ordered GeTe₀.₂₅S₀.₇₅ (P1̄) by ML-r2SCAN+D4 => average lattice thermal conductivity κ_L at 300 K without isotope scattering (Boltzmann transport equation, r2SCAN) 2.79 W/(m·K)
Be4SnS5 (I222), at 300 K by ML-r2SCAN+rVV10 => lattice contribution to thermal conductivity in the isotopically pure limit 6.7 W/(m·K)
H6C2I3N4 (P-1), at 300 K by ML-r2SCAN+rVV10 => lattice contribution to thermal conductivity in the isotopically pure limit 1.13 W/(m·K)
Cs₂CoAlSe₄ (C2/c), temperature: 300 by ML-DFT (r2SCAN) => average lattice thermal conductivity κ_L at 300 K without isotope scattering (Boltzmann transport equation, r2SCAN) 0.43 W/(m·K)